The (210) surface of Mg3SnSe (Pm-3m) was studied in ML-PBEsol, where its surface energy equals 0.55 J/m².

Within ML-r2SCAN, W2Si (001) (#162) is found to have a surface energy of 2.65 J/m².